Estimated by a model fitted to DFT

polar orthorhombic HfO<sub>2</sub>, Mg hopping between interstitial positions, charge state 0; estimated DFT-HSE06; migration barrier 1.92 eV
corundum (Al<sub>2</sub>O<sub>3</sub>), C–Ta defect pair (C<sub>i</sub>–Ta<sub>Al</sub>); ML-predicted DFT-HSE06; E<sub>b</sub> (energy cost of separating the pair) for Ta<sub>Al</sub><sup>2+</sup> + C<sub>i</sub><sup>4+</sup> -> (Ta<sub>Al</sub>-C<sub>i</sub>)<sup>6+</sup> -2.91 eV